| Formula | Symmetry | Method | Effective mass of electrons [m_e] |
|---|---|---|---|
| ZrO5Se | C2/c, #15 | ML-DFT (r2SCAN) | 1.04 |
| WMg2ZnO6 | P1, #1 | ML-DFT (r2SCAN) | 2.37 |
| Sr2TeS | P4_2/mnm, #136 | ML-r²SCAN+rVV10 | 0.42 |
| C10H20Cl2AuTi4O10 | P-1 | ML-r²SCAN+rVV10 | 23.8 |
| Na3VC6Se4S4 | P-42m | ML-r²SCAN+rVV10 | 6.1 |
| CoRbF4 | Cmcm, #63 | ML-r²SCAN+U | 17.2 |
| MoKFr2Cl6 | Fm-3m, #225 | ML-r²SCAN+U | 1.32 |
| HoB4C2IO11 | P4/nmm, #129 | ML-DFT (r2SCAN) | 2.61 |